Q: What does ML-r2SCAN+rVV10 with HSE06 band edges give for the P41212 silica(001)/Fd-3m magnesium scandium sulfide (100) interface?
A: The conduction offset (film less substrate) is 2.4 eV.

Task: estimate the ML-r2SCAN result for ScPd7P2 (I4/mmm).
Answer: sunlight absorbed by an opaque piece 45 %

Task: estimate the ML-r2SCAN result for MgMn4Se2 (Cmmm).
Answer: interband ε2 (5 eV) 6.8

Q: What does ML-r2SCAN with HSE06 band edges give for lithium-site zinc in orthorhombic LiGe2N3 (Pna21, #33) (under the most favorable growth conditions for the defect) (remark: further charges may be stable)?
A: The formation energy with Fermi level at valence band top (charge +1) is -1.8 eV.

Task: estimate the ML-r2SCAN + spin-orbit coupling result for Sr2Hf7MoO19 (Cm).
Answer: valence spin splitting 2.8 meV

Q: What does ML-r2SCAN give for orthorhombic TbZr3Ir2 (Fmm2, #42)?
A: The mean sound speed is 2.1 km/s.

Q: What does ML-r2SCAN+U give for Cu3LiO8 (R3c)?
A: The largest spin moment within a sphere is 0.8 μB.

Q: What does ML-r2SCAN give for trigonal Y3Ga5PtO14 (P3, #143)?
A: The distance to the next conduction band is 0.1 eV.

Q: What does ML-r2SCAN give for orthorhombic Ni4GaSb3 (Pmm2, #25)?
A: The largest spin moment within a sphere is 0.3 μB.

Task: estimate the ML-r2SCAN result for hexagonal Sm3CaCrS7 (P63, #173) (remark: 4f levels left out).
Answer: gap slope with pressure -23 meV/GPa

Task: estimate the ML-r2SCAN shifted to the HSE06 gap result for tetragonal CuGaAlO4 (P4122, #91).
Answer: birefringence at 589 nm 0.05

Q: What does ML-r2SCAN+rVV10 give for Ag2CdSiTeS3 (Cm)?
A: The cohesive energy with spin-orbit coupling is 3.4 eV/atom.

Q: What does ML-r2SCAN give for BaYRu4As4 (P4/mmm)?
A: The bulk over shear modulus is 2.0.

Task: estimate the ML-r2SCAN result for TaTi6Sb (P4/mmm).
Answer: Poisson ratio 0.32

Task: estimate the ML-r2SCAN+rVV10 result for monoclinic P2Se5 (diphosphorus pentaselenide) (C2/c, #15) (300 K).
Answer: frequency below which heat is carried (90%) 153 cm-1

Q: What does ML-r2SCAN+rVV10 give for TaNb2IrS8 (P-4m2)?
A: The least unscreened plasma energy over polarisations is 0.4 eV.

Q: What does ML-r2SCAN give for tetragonal CaLiYSi2 (I-4m2, #119)?
A: The interband ε2 (1 eV) is 13.

Task: estimate the ML-r2SCAN + spin-orbit coupling result for trigonal Na2Sn(NH2)6 (P-3, #147).
Answer: valence spin splitting 0.0 meV

Task: estimate the ML-r2SCAN+U result for BaV(AsO4)2 (C2/m).
Answer: log moment slope with log volume 0.2

Task: estimate the ML-r2SCAN result for BaMg7Zn5 (Imm2).
Answer: predicted band gap with spin-orbit coupling 0.0 eV

Task: estimate the ML-r2SCAN result for cubic YScIrPd (F-43m, #216).
Answer: states at the Fermi level 0.48 per eV per atom

Task: estimate the ML-r2SCAN+rVV10 result for Cs2NaLuSb2 (Ibam).
Answer: electron mass (along c) 0.6 m_e

Task: estimate the ML-r2SCAN result for trigonal Hf3VIr6Rh2 (P3, #143).
Answer: cohesive energy with spin-orbit coupling 6.8 eV/atom

Task: estimate the ML-r2SCAN + spin-orbit coupling result for monoclinic In5H30I9Br6N10 (P21/c, #14).
Answer: conduction spin splitting coefficient α 0.000 eV Å